Neural-network predictions for possibly hypothetical materials (not calculations).

ML-r2SCAN meta-GGA predicts that Pt and Ba on each other's sites in BaPt2 (space group Fd-3m) (charge: 0) has a defect formation energy E$_{form}$ of a closely spaced antisite pair of 4.40 eV.
ML-r2SCAN meta-GGA predicts that the Ni_P + P_Ni antisite pair in NiSi$_3$P$_4$ (space group I-42m, No. 121) (charge: 0) has a defect formation energy E$_{form}$ of a closely spaced antisite pair of 2.78 eV.
ML-r2SCAN meta-GGA gives the Al_Ac + Ac_Al antisite pair in Ac$_2$AlP$_3$ (space group Pnma, No. 62) (charge: 0) a defect formation energy E$_{form}$ of a closely spaced antisite pair of 3.38 eV.
ML-r2SCAN meta-GGA gives Mo and Cr on each other's sites in Cr5MoSb2 (space group I4/mmm) (charge: 0) a defect formation energy E$_{form}$ of a closely spaced antisite pair of 0.01 eV.
ML-r2SCAN meta-GGA predicts that the Ag_W + W_Ag antisite pair in Ag$_3$W (space group Pmmn, No. 59) (charge: 0) has a defect formation energy E$_{form}$ of a closely spaced antisite pair of 1.15 eV.
ML-r2SCAN meta-GGA predicts that the Ni_Pd + Pd_Ni antisite pair in PdNi$_3$ (space group Fmm2, No. 42) (charge: 0) has a defect formation energy E$_{form}$ of a closely spaced antisite pair of -0.07 eV.
ML-r2SCAN meta-GGA gives Si/V site exchange in vanadium disilicide (space group P6$_4$22, No. 181) (charge: 0) a defect formation energy E$_{form}$ of a closely spaced antisite pair of 4.34 eV.
ML-r2SCAN meta-GGA gives the Ag_Pa + Pa_Ag antisite pair in AgPaS$_3$ (space group Cmcm, No. 63) (charge: 0) a defect formation energy E$_{form}$ of a closely spaced antisite pair of 2.44 eV.